{"compound": "Bi2S6O21", "space_group": "P-1", "method": "ML-r2SCAN", "mean lattice thermal conductivity with one isotope of each element at 300 K by the Boltzmann equation in r2SCAN [W/(m K)]": 0.74}
{"compound": "Ba2SrS3", "space_group": "Immm", "method": "ML-r2SCAN+rVV10", "remark": "without LO-TO splitting", "highest zone-center phonon frequency [cm⁻¹]": 220}
{"compound": "interface of GaAs1−xPx (x = 0.125) with Al0.25Ga0.75As0.8125Sb0.1875 (substrate: InP(001))", "method": "ML-HSE06+SOC", "remark": "this method failed a lab check", "electron barrier from the first layer into the second [eV]": 0.19}
{"compound": "RbPdS2O8", "space_group": "P63/m", "method": "ML-HSE06", "electronic permittivity": 3.40}
{"compound": "AlCaNaAs2", "space_group": "Cmc2_1", "system": "substitutional tellurium on the arsenic site", "method": "ML-r2SCAN+rVV10 with HSE06 band edges", "remark": "further charges may be stable", "transition level above valence band (+1/0) [eV]": 1.56}
{"compound": "tin", "space_group": "I4_1/amd", "system": "isolated Ta impurity", "method": "ML-r2SCAN", "heat of solution from its element [eV]": 2.21}
{"compound": "Sn4In4Zn3Sr3Se20", "space_group": "P-1", "method": "ML-r2SCAN", "remark": "without LO-TO splitting", "highest zone-center phonon frequency [cm⁻¹]": 264}
{"compound": "Ba2Ge2Te5(120) slab", "space_group": "Pna2_1", "system": "from the bulk band edges", "method": "ML-HSE06", "ionization potential [eV]": 4.95}
{"compound": "NaF·2H2O", "space_group": "P-1", "method": "ML-r2SCAN+rVV10", "mean electron effective mass [electron masses]": 0.57}
{"compound": "Y2Ce4Ca3Se4S8", "space_group": "Imma", "system": "interstitial yttrium", "method": "ML-DD-RSH-CAM", "remark": "further charges may be stable", "transition level above valence band (+1/0) [eV]": 2.96}
{"compound": "β-copper(II) selenide(021) slab", "method": "ML-RPBE", "adsorption energy of N by RPBE [eV]": 2.17}
{"compound": "Rb9Re3S5O10", "space_group": "Pmm2", "method": "ML-r2SCAN+U and HSE06", "static dielectric constant": 6.21}